At the ML-r2SCAN+rVV10 level, Be₄P₂Te (I4̄m2, tetragonal) (temperature: 300) shows an isotope-pure κ_ph at T = 300 K, averaged over directions (BTE, r2SCAN) of 17.1 W/(m·K).